{"compound": "MnBaPF", "space_group": "P4/nmm, No. 129", "method": "ML-r2SCAN", "zero-point energy correction [meV/atom]": 34.9}
{"compound": "KCl", "space_group": "Pm-3m", "method": "ML-r2SCAN", "zero-point energy correction [meV/atom]": 21.7}
{"compound": "Pd3Ag2ZnO10", "space_group": "R-3m, No. 166", "method": "ML-r²SCAN+rVV10", "zero-point energy correction [meV/atom]": 66.0}
{"compound": "TbOBr", "space_group": "P4/nmm, No. 129", "method": "ML-r2SCAN", "zero-point energy correction [meV/atom]": 42.9}
{"compound": "PbLiNaO3", "space_group": "C2/m, No. 12", "method": "ML-r2SCAN", "zero-point energy correction [meV/atom]": 54.2}
{"compound": "Mg3ZnSb4", "space_group": "P21", "method": "ML-r²SCAN+rVV10", "zero-point energy correction [meV/atom]": 26.8}
{"compound": "HoNi3B2", "space_group": "P6422", "method": "ML-r2SCAN", "zero-point energy correction [meV/atom]": 55.0}
{"compound": "CuLu2CsTeSe3", "space_group": "Cmc21, No. 36", "method": "ML-r²SCAN+rVV10", "zero-point energy correction [meV/atom]": 21.2}
{"compound": "GaNaCl3", "space_group": "P21/m, No. 11", "method": "ML-r²SCAN+rVV10", "zero-point energy correction [meV/atom]": 29.8}
{"compound": "Pu2CN", "space_group": "R-3m", "method": "ML-r2SCAN", "zero-point energy correction [meV/atom]": 42.9}
{"compound": "V3GeAs2", "space_group": "Pbca, No. 61", "method": "ML-r2SCAN", "zero-point energy correction [meV/atom]": 38.1}
{"compound": "Cu2SeO4", "space_group": "C2/c", "method": "ML-r2SCAN", "zero-point energy correction [meV/atom]": 62.5}
{"compound": "Ni2Ga2Y4O11", "space_group": "P-1, No. 2", "method": "ML-r²SCAN+U", "zero-point energy correction [meV/atom]": 62.1}
{"compound": "CoHf2C8N6O8", "space_group": "R3m, No. 160", "method": "ML-r2SCAN", "zero-point energy correction [meV/atom]": 110}
{"compound": "Ba2PCl", "space_group": "R-3m, No. 166", "method": "ML-r²SCAN+rVV10", "zero-point energy correction [meV/atom]": 22.2}
{"compound": "PbIn2MnF10", "space_group": "Pm, No. 6", "method": "ML-r²SCAN+U", "zero-point energy correction [meV/atom]": 44.1}
{"compound": "Hf2In3O8", "space_group": "P21/c, No. 14", "method": "ML-r²SCAN+U", "zero-point energy correction [meV/atom]": 58.2}
{"compound": "TiAsO4F", "space_group": "C2/c, No. 15", "method": "ML-r2SCAN", "zero-point energy correction [meV/atom]": 74.6}
{"compound": "Pt2Co3", "space_group": "Fm-3m, No. 225", "method": "ML-r2SCAN", "zero-point energy correction [meV/atom]": 30.8}
{"compound": "LiAsF4", "space_group": "P1, No. 1", "method": "ML-r2SCAN", "zero-point energy correction [meV/atom]": 53.9}
{"compound": "Mo8Ga7AlAs8O48", "space_group": "P42nm, No. 102", "method": "ML-r²SCAN+U", "zero-point energy correction [meV/atom]": 74.2}
{"compound": "W3Mg13Sr3Ba3S8O20", "space_group": "P-1, No. 2", "method": "ML-r2SCAN", "zero-point energy correction [meV/atom]": 58.6}
{"compound": "ReRbO3S", "space_group": "P21, No. 4", "method": "ML-r2SCAN", "zero-point energy correction [meV/atom]": 57.6}
{"compound": "GdAgO2", "space_group": "I41/amd, No. 141", "method": "ML-r2SCAN", "zero-point energy correction [meV/atom]": 44.0}